Estimated by a model fitted to DFT

Calculations on a Pt<sub>5</sub>Se<sub>4</sub>(001)/BaHI(001) stack with ML-estimated r2SCAN+rVV10 (remark: this method failed a lab check: work of separation) yield a work of separation of 0.3 J/m².
With ML-estimated r2SCAN+rVV10, we obtain for a Ta<sub>2</sub>Se(001)/Ru(10-11) stack a work of separation of 1.7 J/m².
Calculations on a CoGa(110)/NdGaO<sub>3</sub>(100) stack with ML-estimated r2SCAN+rVV10 (remark: this method failed a lab check: work of separation) yield a work of separation of 1.4 J/m².
Calculations on a SrZnO<sub>2</sub>(001)/Bi<sub>2</sub>O<sub>2</sub>Te(112) stack with ML-estimated r2SCAN+rVV10 yield a work of separation of 1.3 J/m².
With ML-estimated r2SCAN+rVV10, we obtain for a Pd<sub>7</sub>Se<sub>2</sub>(001)/K(110) stack a work of separation of 1.5 J/m².
Calculations on a PdCoO<sub>2</sub>(01-12)/KBiS<sub>2</sub>(10-14) stack with ML-estimated r2SCAN+rVV10 (remark: this method failed a lab check: work of separation) yield a work of separation of 0.8 J/m².
Calculations on Fm-3m KI(100) on P-43m Cu3NbS4(100) with ML-estimated r2SCAN+rVV10 yield a work of separation of 0.5 J/m².
Calculations on Ccce AuSn4(010) on Fm-3m Rh(111) with ML-estimated r2SCAN+rVV10 yield a work of separation of 3 J/m².
Calculations on a HfW<sub>2</sub>(100)/Ag(111) stack with ML-estimated r2SCAN+rVV10 yield a work of separation of 3.1 J/m².
With ML-estimated r2SCAN+rVV10, we obtain for a Sr(10-11)/LaRh<sub>2</sub>(110) stack a work of separation of 2.1 J/m².
With ML-estimated r2SCAN+rVV10, we obtain for a Nb<sub>4</sub>O<sub>5</sub>(101)/CoSn(10-10) stack a work of separation of 2.3 J/m².
Calculations on a Ti<sub>2</sub>AlC(0001)/VP(10-10) stack with ML-estimated r2SCAN+rVV10 yield a work of separation of 3.8 J/m².
Calculations on an AgIn<sub>5</sub>Se<sub>8</sub>(001)/AlInP<sub>2</sub>(100) [zincblende (110)] stack with ML-estimated r2SCAN+rVV10 yield a work of separation of 0.3 J/m².
With ML-estimated r2SCAN+rVV10, we obtain for P-421c Pd4S(100) on Fm-3m LuS(100) a work of separation of 3.1 J/m².
Calculations on Pnma GeSe(001) on F-43m SiGe(110) with ML-estimated r2SCAN+rVV10 yield a work of separation of 1.3 J/m².
With ML-estimated r2SCAN+rVV10, we obtain for a ZrGe(001)/cubic CdS(110) stack (remark: this method failed a lab check: work of separation) a work of separation of 1.2 J/m².
Calculations on a Bi(0001)/CoSi<sub>2</sub>(111) stack with ML-estimated r2SCAN+rVV10 yield a work of separation of 0.8 J/m².
Calculations on a PdSb<sub>2</sub>(110)/TmTl(110) stack with ML-estimated r2SCAN+rVV10 yield a work of separation of 2.2 J/m².
With ML-estimated r2SCAN+rVV10, we obtain for P63/mmc PtSn(10-10) on P6222 TaGe2(10-11) a work of separation of 1.9 J/m².
With ML-estimated r2SCAN+rVV10, we obtain for a Nb<sub>5</sub>Se<sub>4</sub>(110)/Fe(100) stack a work of separation of 2.2 J/m².
With ML-estimated r2SCAN+rVV10, we obtain for a Ta<sub>2</sub>N(10-10)/Ca<sub>3</sub>Ti<sub>2</sub>O<sub>7</sub>(110) stack (remark: this method failed a lab check: work of separation) a work of separation of 2.5 J/m².
Calculations on a Ti<sub>3</sub>Al(10-10)/Sb(0001) stack with ML-estimated r2SCAN+rVV10 yield a work of separation of 2.4 J/m².
Calculations on R-3m PdCoO2(01-12) on Pm-3m BaSnO3(100) with ML-estimated r2SCAN+rVV10 (remark: this method failed a lab check: work of separation) yield a work of separation of 2.1 J/m².
With ML-estimated r2SCAN+rVV10, we obtain for a HoTl(100)/Al(110) stack a work of separation of 2.5 J/m².
Calculations on a NiMnSb(110)/bcc W(110) stack with ML-estimated r2SCAN+rVV10 yield a work of separation of 3.7 J/m².
Calculations on a Nb<sub>5</sub>Si<sub>3</sub>(101)/monoclinic MoO<sub>2</sub>(100) stack with ML-estimated r2SCAN+rVV10 yield a work of separation of 2.8 J/m².
Calculations on an Ir(111)/SnS<sub>2</sub>(0001) stack with ML-estimated r2SCAN+rVV10 (remark: this method failed a lab check: work of separation) yield a work of separation of 1.8 J/m².
Calculations on a V<sub>3</sub>B<sub>4</sub>(001)/Cu<sub>3</sub>Au(100) stack with ML-estimated r2SCAN+rVV10 yield a work of separation of 4.1 J/m².
Calculations on a ZnSe(111)A/GaAs(111)B stack with ML-estimated r2SCAN+rVV10 yield a work of separation of 1.9 J/m².
With ML-estimated r2SCAN+rVV10, we obtain for a fcc Co(100)/Cu<sub>6</sub>Sn<sub>5</sub>(001) stack a work of separation of 2.9 J/m².
Calculations on Fd-3m ZrMo2(100) on P-43m Cu3VSe4(100) with ML-estimated r2SCAN+rVV10 (remark: this method failed a lab check: work of separation) yield a work of separation of 2.9 J/m².
Calculations on a BaB<sub>2</sub>Se<sub>6</sub>(001)/CeO<sub>2</sub>(110) stack with ML-estimated r2SCAN+rVV10 yield a work of separation of 0.4 J/m².